Task: estimate the ML-HSE result for a tin-for-copper substitution in CuGa3As2Se2 (P-4m2, #115) (remark: further charges may be stable).
Answer: ε(0/+) − E_v 1.00 eV